Surrogate-model predictions

| compound | symmetry | system | method | charge-neutral pair binding energy [eV] |
|---|---|---|---|---|
| monoclinic HfO2 | P21/c | 1NN complex of one B atom in place of a host Hf atom with interstitial Li | ML-estimated HSE06 | 5.94 |